Machine-learning estimates, not calculations

Si, (Na_i + K_i) complex by surrogate DFT-HSE06 (remark: shallow levels aren't counted) -> E(2+/+) - E_VBM 1.12 eV